A fitted model's guesses for materials that may not exist:

tetragonal AgBiF4 (P4/mmm, no. 123), (104)-oriented surface; ML-r2SCAN; surface energy: 0.37 J/m2